Surrogate-model predictions

{"compound": "P63/mmc C(0001) on Fddd TiGe2(010)", "method": "ML-predicted r2SCAN+rVV10", "work of separation [J m⁻²]": 0.4}
{"compound": "MgAg(100)/SnTe(110)", "method": "ML-predicted r2SCAN+rVV10", "remark": "this method failed a lab check: work of separation", "work of separation [J m⁻²]": 1}
{"compound": "interface between K(110) and HfGeO4(001)", "method": "ML-predicted r2SCAN+rVV10", "remark": "this method failed a lab check: a work of adhesion's change between two substrates", "work of separation [J m⁻²]": 0.7}
{"compound": "P4/mmm FePd(101) on Fm-3m Pt(100)", "method": "ML-predicted r2SCAN+rVV10", "work of separation [J m⁻²]": 4.2}